Crystal; Symmetry; Method; Hole mass [m_e]
Ca₃Ce₂Cs₂Rb₂S₁₂Tm₂; P1̄; ML-r²SCAN+rVV10; 2.33
Br₆Cs₃K₂Rb; C2/m; ML-r²SCAN+rVV10; 4.1